Surrogate-model predictions

We ran ML-predicted r²SCAN+rVV10 on fcc Rh(100)/orthorhombic HfSi(110) and found that its work of interfacial separation is 5.07 J/m².
We ran ML-predicted r²SCAN+rVV10 on bcc Li(111)/CsCl-type SmRh(100) and found that its work of interfacial separation is 2.47 J/m².
We ran ML-predicted r²SCAN+rVV10 on tetragonal Zr5Te4(100)/hexagonal Ta2GaC(0001) and found that its work of interfacial separation is 2.06 J/m².
When trigonal TiSe2(0001)/rhombohedral RbLaO2(0001) is calculated with ML-predicted r²SCAN+rVV10 (remark: this method failed a lab check: work of separation), the work of interfacial separation is 0.41 J/m².
When cubic HfN(100)/rhombohedral Cs2O(10-14) is calculated with ML-predicted r²SCAN+rVV10 (remark: this method failed a lab check: work of separation), the work of interfacial separation is 1.01 J/m².
When P-6m2 NbN(10-11) on P6/mmm YSi2(11-20) is calculated with ML-predicted r²SCAN+rVV10, the work of interfacial separation is 2.82 J/m².
We ran ML-predicted r²SCAN+rVV10 on B2 ErMg(111)/cubic BaO(100) (remark: this method failed a lab check: work of separation) and found that its work of interfacial separation is 1.28 J/m².
We ran ML-predicted r²SCAN+rVV10 on trigonal Ge2Sb2Te5(0001)/cubic C(111) and found that its work of interfacial separation is 1.5 J/m².
We ran ML-predicted r²SCAN+rVV10 on tetragonal YSi2(001)/hexagonal Pt2B(0001) and found that its work of interfacial separation is 3.41 J/m².
When P-421c Pd4Se(001) on F-43m BeSe(100) is calculated with ML-predicted r²SCAN+rVV10 (remark: this method failed a lab check: work of separation), the work of interfacial separation is 2.14 J/m².
When P6/mmm La10Si8O3(10-10) on P42/mnm ZnF2(101) is calculated with ML-predicted r²SCAN+rVV10 (remark: this method failed a lab check: work of separation), the work of interfacial separation is 1.39 J/m².
We ran ML-predicted r²SCAN+rVV10 on P63mc Ru7B3(11-20) on F-43m ThNiSn(110) (remark: this method failed a lab check: work of separation) and found that its work of interfacial separation is 3.87 J/m².
We ran ML-predicted r²SCAN+rVV10 on Pm-3n Cr3Si(110) on P6/mmm NdGa2(10-12) and found that its work of interfacial separation is 3.68 J/m².
We ran ML-predicted r²SCAN+rVV10 on cubic Cu3Au(111)/L21 Co2MnAl(111) and found that its work of interfacial separation is 3.23 J/m².
We ran ML-predicted r²SCAN+rVV10 on I41md NbAs(001) on Fm-3m Cu(111) and found that its work of interfacial separation is 4.01 J/m².
When tetragonal Ta2B(101)/cubic MgAu(110) is calculated with ML-predicted r²SCAN+rVV10, the work of interfacial separation is 2.76 J/m².